| formula | space group | case | method | result |
|---|---|---|---|---|
| Al2 Mg1 S4 | I4/m, tetragonal | temperature: 300 | ML-r2SCAN+rVV10 | mean lattice thermal conductivity with one isotope of each element at 300 K by the Boltzmann equation in r2SCAN 9.8 W/(m K) |
| Na1 O6 Ru2 Ti1 | Cmcm, orthorhombic | (011) facet | ML-r²SCAN | work function 4.79 eV |